Surrogate-model predictions

- cuprite (Cu$_{2}$O), (Sc$_\text{Cu}$ + K$_\text{i}$) complex: ML-predicted HSE binding energy of the complex (energy cost of separating the pair) for (Sc$_\text{Cu}$-K$_\text{i}$)$^{+2}$ formed from Sc$_\text{Cu}^{+1}$ + K$_\text{i}^{+1}$ -0.43 eV
- zinc-blende ZnSe [F-43m], Ge on Zn's site next to In on Zn's site: ML-predicted HSE binding energy of the complex (energy cost of separating the pair) for Fermi energy at mid-gap -0.28 eV